ML-DFT (r2SCAN) gives AlNaO2 (space group R-3m) an electron effective mass m* of 0.4 m_0. ML-DFT (r2SCAN) predicts that amorphous Si0.78Al0.16P0.06O1.95 (remark: a learned potential made the glass) has a static relative permittivity εr of 4.1. ML-r2SCAN+rVV10 predicts that the (10-11) surface of CsSeCN (space group R-3) (from the bulk band edges) has an ionization energy of 5.4 eV. ML-r2SCAN+rVV10 gives La3MnAlP4Se13 (space group P63) a hole effective mass mh* of 4 m_0.